At the ML-r²SCAN+SOC level, BaMgCr₂O₈ in R3̄, no. 148 shows a conduction-band spin-splitting constant α of 0.0000 eV Å. According to ML-r2SCAN meta-GGA, ZrIr₄Zn₂Si in P4/mmm, no. 123 has a spectral position of the reflectivity minimum of 567 nm. At the ML-r²SCAN+rVV10 level, AgGaTe₂ in P2₁/c, no. 14 shows a C66 of 17.0 GPa. At the ML-r²SCAN+SOC level, Al(TeO₃)F in P2₁/c, no. 14 shows a spin-orbit-induced spin splitting in the valence band of 0.00 meV.